Surrogate-model predictions

ML-estimated HSE06 predicts that Mo hopping via vacancies in SiC (P63mc) (4H, on C's site, paired with a vacancy of C, charge 0) has a migration energy of 5.24 eV. ML-predicted HSE06 gives an oxygen atom at an interstitial site beside a beryllium interstitial in bixbyite In2O3 (Ia-3) a complex binding energy with E_F at the host's own trapped hole's level of -1.06 eV. ML-HSE06 gives C substituting for Ge paired with O in place of one Ge atom in Ge-I (remark: shallow levels aren't counted) a location of ε(0/-1) above the valence band edge of 0.63 eV. surrogate HSE06 predicts that the Ge-on-B substitution directly beside Sn substituting for B in cubic BN (remark: shallow levels aren't counted) has a transition level above valence band (0/-1) of 5.54 eV. ML-estimated HSE06 predicts that a complex of substitutional boron on the silicon sublattice and gallium in place of one oxygen atom in α-quartz SiO2 (P3221) has a reaction energy gain for B_Si(+1) + Ga_O(+3) → B_Si–Ga_O(+4) of 4.34 eV. ML-predicted HSE06 gives Ba on Si's site next to Br on N's site in β-Si3N4 (remark: shallow levels aren't counted) a thermodynamic charge transition level (0/-2) from the valence band of 4.44 eV. estimated HSE06 gives substitutional Si on the O sublattice paired with a Zr vacancy in monoclinic ZrO2 (P21/c) an association energy for Si_O(0) + v_Zr(-4) → Si_O–v_Zr(-4) of 2.05 eV. surrogate r2SCAN predicts that I in interstitial configuration in the +1 charge state in Si (diamond-cubic) has a migration energy of 1.72 eV. ML-predicted HSE06 gives a vacancy of As next to a vacancy of In in In0.5Ga0.5As, with In and Ga in alternate (001) planes (the real alloy is mostly random) a binding energy (positive if they attract) (v_As(+1) + v_In(-2) + e⁻ → v_As–v_In(-2)) of 1.45 eV. ML-estimated HSE06 gives a complex of yttrium on the zinc site and substitutional yttrium on the zinc sublattice in wurtzite ZnO a charge-neutral pair binding energy of -0.44 eV. ML-estimated HSE06 gives the 0 state of S_O bound to a nearest-neighbour O vacancy in SnO2 (rutile) an activation energy for migration of 3.22 eV. surrogate HSE06 gives a nearest-neighbor pair of W in place of one Zr atom and Na on the Hf site in Hf0.5Zr0.5O2 in hafnia's polar orthorhombic form, with Hf and Zr in alternate (001) planes a binding energy associated with Na_Hf(-3) + W_Zr(-1) → Na_Hf–W_Zr(-4) of -0.25 eV. estimated HSE06 gives Ba on Mg's site next to O on Mg's site in rock-salt MgO a complex binding energy with E_F at the conduction band's bottom of 1.64 eV. estimated HSE06 gives the first-neighbour pair formed by a single In atom replacing Ga and Al occupying one Ga site in cubic GaAs a binding energy, neutral complex from neutral partners of -0.01 eV. ML-estimated r2SCAN predicts that Mn_int(+3) in LaAlO3 (rhombohedral) has a migration barrier of 1.43 eV. surrogate HSE06 gives Ag on Cd's site next to Zn on Cd's site in sphalerite-type CdTe a binding energy (positive if they attract) (Fermi level at the valence band's top) of 0.06 eV. ML-estimated HSE06 predicts that substitutional N on the O site as a nearest neighbour of Ge on the Ti sublattice in anatase TiO2 has a binding energy (positive if they attract) (Fermi level at mid-gap) of 0.56 eV. ML-predicted HSE06 gives the first-neighbour pair formed by the Cl interstitial and F on the N sublattice in wurtzite GaN (P63mc) a pair binding energy at total charge +1 of 2.69 eV. ML-estimated r2SCAN gives Ta on interstitial sites in the +4 charge state in Ga2O3 (C2/m) (β-phase) a migration barrier of 1.43 eV. ML-estimated HSE06 gives a single In atom replacing Ga and the H_i defect side by side in zinc-blende GaP (F-43m) (remark: shallow levels aren't counted) a thermodynamic charge transition level (+1/-1) from the valence band of 1.29 eV. surrogate HSE06 gives Ag on B's site next to interstitial Li in zinc-blende BAs (remark: shallow levels aren't counted) a transition level for 0/-1 relative to the VBM of 0.72 eV. ML-predicted HSE06 gives a complex of substitutional Be on the Hf sublattice and a Cu atom at an interstitial site in monoclinic HfO2 a binding energy (attraction positive) for Be_Hf(-1) + Cu_i(+2) → Be_Hf–Cu_i(+1) of 2.49 eV. ML-estimated HSE06 predicts that a nearest-neighbor pair of Hf in place of one Ge atom and substitutional Cd on the Ge sublattice in quartz-type GeO2 has a charge-neutral pair binding energy of 0.59 eV. ML-predicted HSE06 predicts that a fluorine interstitial beside a N_O substitution in cuprite Cu2O has a charge-conserving binding energy for N_O(0) + F_i(+1) → N_O–F_i(+1) of 1.18 eV. surrogate HSE06 predicts that Cl on P's site next to Ga on P's site in cubic InP (F-43m) has a binding energy for Cl_P(+2) + Ga_P(0) → Cl_P–Ga_P(+2) of 0.32 eV. ML-estimated HSE06 predicts that Be substituting for Sc next to a vacant O site in bixbyite Sc2O3 (remark: shallow levels aren't counted) has a 0/-1 ionization level above the VBM of 4.86 eV. ML-estimated HSE06 gives migration of interstitial nitrogen in SnO (P4/nmm) (tetragonal, charge -3) a diffusion barrier of 1.24 eV. surrogate HSE06 predicts that a single Hf atom replacing Al with one Si atom in place of a host N atom as its nearest neighbour in wurtzite AlN has a binding energy at E_F = the valence band's top of -1.19 eV. ML-predicted HSE06 predicts that substitutional Zn on the Ga site directly beside Nb occupying one Ga site in InGaZnO4 (P2/m) (an ordered alloy) has a charge-neutral pair binding energy of 3.27 eV. estimated HSE06 gives the Sn_Al-Sn_Al complex in corundum (Al2O3) (remark: shallow levels aren't counted) a depth of the 0/-2 level below the CBM of 1.87 eV. ML-estimated HSE06 gives a Re_Mo substitution paired with an extra, interstitial copper atom in 2H-MoS2 (P63/mmc) a Fermi-level-dependent binding energy at the conduction band's bottom of 0.44 eV. ML-estimated HSE06 predicts that Mg on Ce's site next to interstitial Mn in fluorite CeO2 (remark: shallow levels aren't counted) has a ε(+2/+1) − E_V of 1.75 eV.